Estimates, from a fitted model

# ML-estimated bandgap [electron-volts]; ML-estimated melting temperature [K]
BiAsTeO2 (R3m) = 0.8 910
Cs2MnI6O18 = 2.3 700
GeCl2 = 4.1 420
Tl3PSICl9 = 2.6 470
SbTeCl = 1.4 670
Na2Sr3P4O14 = 7.0 1400
Mn2.7Zn0.3N4 = 1.4 1200
Bi2Ba3Te2O4 = 1.1 1400
Y0.9La0.1PSe4 = 1.9 1200
Rb3Ta2CuS11 = 1.9 980
Ca4AlSbO8 = 4.9 2100
WPb9Li3Br7O10 = 3.3 960
CeCu3S3 = 1.3 1400
Ta2CrPO5 = 0.9 2000
Cs0.06Rb0.94Na2BO3 = 4.9 1100
P2Ag0.04Au0.96 = 1.0 1100
Cs3Sb1.06Bi0.94Cl9 = 2.8 890
PbMnS2O6 = 4.0 970
PbZn2Y2O7 = 2.8 1800
Tl2SnAu2S4 = 2.0 850
LiIn0.7Te2Ga0.3 = 1.8 940
Cs2SnSi2Se6 = 2.2 970
Gd7NaS6O5 = 3.5 1900
Sr2RuRhS6 (P21/c) = 0.49 1400
NbCs3O4 = 4.8 1300
CsSmSe2 = 2.9 1700
ZrLiRbS3 = 2.3 1300
Ag2CdSnS4 = 1.8 1200
TbNdS3 = 2.2 1900
BaCu2Ge0.1Sn0.9Se4 = 1.6 1100
C5H8S3N4 = 3.4 390
GdKSe4 = 1.6 1200